At the ML-DFT-r2SCAN level, YNiCuGe2 in I-4m2 shows a bandwidth of hyperbolic dispersion of 0.000 eV.

At the ML-DFT-r2SCAN level, Mg2AuGe in P4/mmm shows a bandwidth of hyperbolic dispersion of 0.000 eV.

According to ML-DFT-r2SCAN, Sr15SnPt3Au6 in R3 has a bandwidth of hyperbolic dispersion of 0.000 eV.

At the ML-DFT-r2SCAN level, CaMg7GeBi2 in Imm2 shows a bandwidth of hyperbolic dispersion of 0.000 eV.